Estimated by a model fitted to DFT

| Compound | Method | Remark | W_sep [J m-2] |
|---|---|---|---|
| hexagonal TaB2(10-11) covered by trigonal Ta2C(0001) | surrogate r²SCAN+rVV10 | - | 4.89 |
| hcp Tl(10-10) covered by C15 ZrW2(100) | surrogate r²SCAN+rVV10 | - | 2.52 |
| rhombohedral Sb2Te3(0001) covered by cubic LaSn3(111) | surrogate r²SCAN+rVV10 | this method failed a lab check: work of separation | 0.55 |
| tetragonal Ga2Te5(100) covered by MAX-phase Ti2AlN(0001) | surrogate r²SCAN+rVV10 | this method failed a lab check: work of separation | 2.81 |
| tetragonal AgLaOS(001) covered by tetragonal BaWO4(001) | surrogate r²SCAN+rVV10 | - | 0.7 |
| Pm-3m ZrRh3(110) on I4/mmm Rb2HgO2(001) | surrogate r²SCAN+rVV10 | this method failed a lab check: work of separation | 0.41 |
| orthorhombic Ti9Se2(010) covered by cubic TiRu(100) | surrogate r²SCAN+rVV10 | - | 3.93 |
| orthorhombic SrSnO3(010) covered by antifluorite Ir2P(100) | surrogate r²SCAN+rVV10 | this method failed a lab check: work of separation | 2.96 |
| orthorhombic BaH2(100) covered by thortveitite-type In2Si2O7(110) | surrogate r²SCAN+rVV10 | - | 1.75 |
| P4/mmm NbIr(110) on Pm-3m HoMg(100) | surrogate r²SCAN+rVV10 | - | 3.51 |
| monoclinic NbSb2(20-1) covered by trigonal Ti2O(01-11) | surrogate r²SCAN+rVV10 | - | 2.4 |
| M-LiTa3O8(110) covered by hexagonal Ti(0001) | surrogate r²SCAN+rVV10 | this method failed a lab check: work of separation | 2.8 |